Estimated by a model fitted to DFT

At the ML-estimated r2SCAN+rVV10 level, hexagonal LiPd (10-10) on top of cubic copper(I) bromide (100) (remark: this method failed a lab check: work of separation) shows a W_sep of 1.55 J/m^2. At the ML-estimated r2SCAN+rVV10 level, monoclinic Pt3Si (11-1) on top of cubic TiRu (100) shows a W_sep of 5.05 J/m^2. At the ML-estimated r2SCAN+rVV10 level, R-3m Y2C(0001) on Cmce CoGe2(111) shows a W_sep of 2.75 J/m^2. At the ML-estimated r2SCAN+rVV10 level, Pm-3m YPt3(100) on Fd-3m Ge(100) (remark: this method failed a lab check: work of separation) shows a W_sep of 4.21 J/m^2. At the ML-estimated r2SCAN+rVV10 level, cubic dititanium carbide (111) on top of orthorhombic copper monotelluride (001) shows a W_sep of 2.7 J/m^2. According to ML-estimated r2SCAN+rVV10, hexagonal niobium gallium carbide (0001) on top of orthorhombic bismuth metasilicate (100) (remark: this method failed a lab check: work of separation) has a W_sep of 4.27 J/m^2. According to ML-estimated r2SCAN+rVV10, trigonal Sb2Te (0001) on top of cubic lead selenide (100) (remark: this method failed a lab check: work of separation) has a W_sep of 0.32 J/m^2. According to ML-estimated r2SCAN+rVV10, P42/mnm MoO2(101) on F-43m YNiSb(110) (remark: this method failed a lab check: work of separation) has a W_sep of 2.24 J/m^2. At the ML-estimated r2SCAN+rVV10 level, trigonal germanium dioxide (10-11) on top of hafnium oxide (110) [Pca21] shows a W_sep of 2.03 J/m^2. At the ML-estimated r2SCAN+rVV10 level, Pm-3m TmAu(100) on P-3m1 Ti2O(01-11) shows a W_sep of 2.77 J/m^2. At the ML-estimated r2SCAN+rVV10 level, hexagonal palladium monotelluride (10-11) on top of tetragonal Mo3B2 (100) shows a W_sep of 2.87 J/m^2. According to ML-estimated r2SCAN+rVV10, P21/c MoO2(10-1) on Pm-3m LuPd(110) has a W_sep of 2.76 J/m^2. At the ML-estimated r2SCAN+rVV10 level, hexagonal niobium digermanide (10-10) on top of cubic HfRu (110) shows a W_sep of 3.38 J/m^2. According to ML-estimated r2SCAN+rVV10, tetragonal Hf3Si2 (111) on top of cubic sodium sulfide (110) (remark: this method failed a lab check: work of separation) has a W_sep of 1.25 J/m^2. According to ML-estimated r2SCAN+rVV10, tetragonal molybdenum monoboride (001) on top of hexagonal molybdenum disulfide (0001) (remark: this method failed a lab check: work of separation) has a W_sep of 0.71 J/m^2. At the ML-estimated r2SCAN+rVV10 level, hexagonal titanium silicon carbide (0001) on top of trigonal SrMg2Bi2 (0001) (remark: this method failed a lab check: work of separation) shows a W_sep of 2.18 J/m^2. According to ML-estimated r2SCAN+rVV10, trigonal CaIr2P2 (10-10) on top of cubic calcium oxide (100) has a W_sep of 1.15 J/m^2. At the ML-estimated r2SCAN+rVV10 level, hexagonal tungsten carbide (11-20) on top of cubic Ti3AlN (111) shows a W_sep of 6.02 J/m^2. At the ML-estimated r2SCAN+rVV10 level, CuPd (110) on tantalum pentoxide (110) (remark: this method failed a lab check: a work of adhesion's change between two substrates) shows a W_sep of 1.21 J/m^2. At the ML-estimated r2SCAN+rVV10 level, cubic indium monotelluride (111) on top of cubic zinc sulfide (100) (remark: this method failed a lab check: work of separation) shows a W_sep of 0.66 J/m^2. According to ML-estimated r2SCAN+rVV10, Pm-3m RuAl(100) on I-42d CuInTe2(001) (remark: this method failed a lab check: work of separation) has a W_sep of 2.89 J/m^2. At the ML-estimated r2SCAN+rVV10 level, R-3m RbYS2(11-20) on P63mc CdS(10-10) shows a W_sep of 0.68 J/m^2. According to ML-estimated r2SCAN+rVV10, rhombohedral strontium nitride iodide (0001) on top of trigonal magnesium iodide (0001) has a W_sep of 0.16 J/m^2. At the ML-estimated r2SCAN+rVV10 level, monoclinic Pd5B2 (100) on top of orthorhombic dinickel germanide (001) shows a W_sep of 3.5 J/m^2. At the ML-estimated r2SCAN+rVV10 level, monoclinic bismuth dioxide (111) on top of monoclinic scandium tantalate (110) shows a W_sep of 1.26 J/m^2. At the ML-estimated r2SCAN+rVV10 level, I4/mmm La2BiO2(101) on Fm-3m PbF2(111) (remark: this method failed a lab check: work of separation) shows a W_sep of 1.24 J/m^2. At the ML-estimated r2SCAN+rVV10 level, cubic Co2MnSi (110) on top of rhombohedral Bi3Se4 (0001) shows a W_sep of 1.43 J/m^2. According to ML-estimated r2SCAN+rVV10, cubic lutetium monosulfide (100) on top of cubic sodium chloride (100) (remark: this method failed a lab check: work of separation) has a W_sep of 0.93 J/m^2. At the ML-estimated r2SCAN+rVV10 level, tetragonal chromium dioxide (110) on top of orthorhombic zinc orthostannate (001) [spinel (100)] (remark: this method failed a lab check: work of separation) shows a W_sep of 1.74 J/m^2. According to ML-estimated r2SCAN+rVV10, platinum (001) on tantalum pentoxide (110) (remark: this method failed a lab check: a work of adhesion's change between two substrates) has a W_sep of 1.2 J/m^2. According to ML-estimated r2SCAN+rVV10, monoclinic tantalum diantimonide (20-1) on top of orthorhombic zirconium disilicide (010) has a W_sep of 2.43 J/m^2. According to ML-estimated r2SCAN+rVV10, hexagonal Zr3Al3C5 (0001) on top of tetragonal PdHg (101) has a W_sep of 2.7 J/m^2.